Machine-learning estimates, not calculations

Task: estimate the surrogate r2SCAN+rVV10 result for Fm-3m NaI(100) on I4/mmm Cs2HgO2(001).
Answer: interfacial work of separation 0.2 J/m²

Q: What does surrogate r2SCAN+rVV10 give for P4/mmm FePd(001) on I41/amd TiO2(112) (remark: this method failed a lab check: work of separation)?
A: The interfacial work of separation is 1.7 J/m².

Q: What does surrogate r2SCAN+rVV10 give for Pm-3m ThTe(110) on Cmcm NbB(001)?
A: The interfacial work of separation is 2.6 J/m².

Q: What does surrogate r2SCAN+rVV10 give for rhombohedral Bi<sub>3</sub>Se<sub>4</sub>(0001) covered by tetragonal CuAu(001)?
A: The interfacial work of separation is 1.6 J/m².